Surrogate-model predictions for possibly hypothetical materials (not calculations).

Formula  Space group  Functional  Bulk modulus K [GPa]
Hf4NiC2  Cmcm, #63  ML-r2SCAN  188
GaPtSn  F-43m, #216  ML-r2SCAN  119